Estimates, from a fitted model

For each compound: ML-estimated modulus of rigidity [GPa]; ML-estimated bulk modulus [GPa]; ML-estimated thermal conductivity λ [W/(cm K)]; ML-estimated enthalpy of formation from the elements [eV/atom]
Pd1.63Mn0.37Sn = 33.3 124 0.15 -0.59
P-6m2 MoIrC2 = 160 336 0.30 -0.03
Cs2W7O22 = 47.8 78 0.029 -2.22
CGeV = 121 177 0.17 -0.23
Ga₆Sn₅ = 27.5 53 0.09 -0.03
Nb0.15Ti2.85Al1.1C1.8 = 122 159 0.29 -0.81
N₂OTi₂ = 90 197 0.077 -2.05
GeTi = 77 135 0.078 -0.68
ordered Ta₀.₅Nb₀.₅ScO₄ = 79 189 0.036 -3.44
iron dinitride = 164 233 0.47 0.14
PPt₂Zr = 64 200 0.065 -1.09
Mn₂O₇Sm₂ = 97 198 0.039 -2.89
TmBe0.04Zn0.96 = 38.3 70 0.18 -0.42
K4Ni3C5O15 = 30.4 57 0.031 -1.73
Fe₀.₉Ni₀.₁ = 68 146 0.54 -0.01
potassium calcium fluoride = 28.1 50 0.044 -3.74